# Neural-network predictions for materials that may not exist (not calculations)

Formula	Symmetry	Case	Theory	Remark	Result
MgVFeWO8	Cm	-	ML-r2SCAN+U	without LO-TO splitting	highest Γ-point phonon frequency 961 cm-1
MgTa<sub>2</sub>O<sub>6</sub>	Pm, monoclinic	at 300 K	ML-r²SCAN	-	k<sub>L</sub> (no isotope scattering) 5.4 W/mK
Se-S-Ag-Sn glass (6 at.% S, 3 at.% Ag and 3 at.% Sn, balance Se)	-	-	ML-r2SCAN with HSE06's shift	a learned potential made the glass; this method failed a lab check	estimated Tauc gap 1.19 eV
V<sub>6</sub>Ni<sub>4</sub>As<sub>5</sub>Pt<sub>10</sub>Rh<sub>15</sub>	Imm2, orthorhombic	(100) surface	ML-r²SCAN	-	WF 4.88 eV
BaSb on amorphous Al2O3 with 4.5 O/nm² between them	-	-	ML-r²SCAN	a learned potential made the glass	work of adhesion W<sub>ad</sub> for rigid separation 2.27 J/m2
junction between PbTiO<sub>3</sub> and Ba<sub>x</sub>Ca<sub>1−x</sub>TiO<sub>3</sub> (x = 0.5) grown on KSbO<sub>3</sub>(001)	-	-	an ML model of a dielectric-dependent hybrid + SOC	this method failed a lab check	valence band offset E<sub>v</sub>(PbTiO<sub>3</sub>) − E<sub>v</sub>(Ba<sub>0.5</sub>Ca<sub>0.5</sub>TiO<sub>3</sub>) 0.99 eV
junction between SrHf<sub>x</sub>Ge<sub>1−x</sub>O<sub>3</sub> (x = 0.25) and KTaO<sub>3</sub> grown on LaAl<sub>0.25</sub>Sc<sub>0.75</sub>O<sub>3</sub>(001)	-	-	an ML model of a dielectric-dependent hybrid + SOC	this method failed a lab check	valence band offset E<sub>v</sub>(SrHf<sub>0.25</sub>Ge<sub>0.75</sub>O<sub>3</sub>) − E<sub>v</sub>(KTaO<sub>3</sub>) 0.23 eV
Pd<sub>3</sub>Sn–AlSb(110) interface	-	-	ML-r2SCAN with HSE06 band edges	this method failed a lab check	Schottky barrier Φ<sub>n</sub> 0.94 eV
Ni<sub>4</sub>TaNb<sub>4</sub>Sb<sub>3</sub>O<sub>24</sub>	P1, triclinic	(1-10) surface	ML-r2SCAN+U	-	surface energy σ 1.20 J/m2
Li<sub>3</sub>Na<sub>4</sub>Cl<sub>9</sub>	R-3m, rhombohedral	-	ML-r2SCAN+rVV10	-	ΔH<sub>f</sub> -1.84 eV per atom
N3Ti on amorphous Al2O3	-	-	ML-r²SCAN	a learned potential made the glass; this method failed a lab check	effective work function 4.02 eV
FeIr<sub>7</sub>	P-6m2, hexagonal	(10-12) surface	ML-r²SCAN	-	surface energy σ 2.80 J/m2
Pt<sub>2</sub>Si<sub>3</sub>(10-10)/Nb<sub>2</sub>Se<sub>9</sub>(001) interface	-	-	ML-r2SCAN+rVV10 with HSE06 band edges	this method failed a lab check	Schottky barrier Φ<sub>n</sub> 0.80 eV
K<sub>2</sub>BaGeAs<sub>3</sub>PbAu	Pmc2<sub>1</sub>, orthorhombic	-	ML-r2SCAN+rVV10	-	estimated VBM–CBM gap 0.21 eV
K<sub>2</sub>Au<sub>2</sub>SnTe<sub>4</sub>	P-1, triclinic	As on the Te site, in the growth that favours it most	ML-r2SCAN+rVV10 with HSE06 band edges	further charges may be stable	defect formation energy with E<sub>F</sub> halfway between the VBM and CBM 0.80 eV
Pt<sub>3</sub>Si–AlGaN<sub>2</sub>(0001) interface	-	-	ML-r²SCAN	-	interface energy per unit area 0.93 J/m2
Cs<sub>2</sub>BeH<sub>4</sub>	Pnma, orthorhombic	-	ML-HSE06	-	optical dielectric constant 2.77
TlIn<sub>5</sub>S<sub>8</sub>	C2/m, monoclinic	-	ML-HSE06	-	optical dielectric constant 6.74
junction between CdSe and Cd<sub>x</sub>Mg<sub>1−x</sub>Te (x = 0.6875) grown on CdSe(001)	-	-	ML-HSE06 + SOC	this method failed a lab check	valence band offset E<sub>v</sub>(CdSe) − E<sub>v</sub>(Cd<sub>0.6875</sub>Mg<sub>0.3125</sub>Te) -0.77 eV
K2HfF6	P-3m1	-	ML-r2SCAN0	-	optical dielectric constant 2.02
ordered LiGaSe<sub>1.5</sub>S<sub>0.5</sub>	C2, monoclinic	Co on the Li site	ML-r2SCAN with HSE06 band edges	further charges may be stable	(0/-) defect level above the top of the valence band 3.19 eV
HgGaSbTe	P-1, triclinic	(-112) surface	ML-r2SCAN+rVV10	-	surface energy σ 0.40 J/m2
Na<sub>2</sub>TlPuBr<sub>6</sub>	R3, rhombohedral	-	ML-r2SCAN+rVV10	-	effective mass of holes 23.6 m0
junction between Al<sub>0.1875</sub>Ga<sub>0.8125</sub>As<sub>0.1875</sub>P<sub>0.8125</sub> and In<sub>x</sub>Al<sub>1−x</sub>P (x = 0.3125) grown on Al<sub>0.25</sub>Ga<sub>0.75</sub>As(110)	-	-	ML-HSE06 + SOC	this method failed a lab check	valence band offset E<sub>v</sub>(Al<sub>0.1875</sub>Ga<sub>0.8125</sub>As<sub>0.1875</sub>P<sub>0.8125</sub>) − E<sub>v</sub>(In<sub>0.3125</sub>Al<sub>0.6875</sub>P) 0.44 eV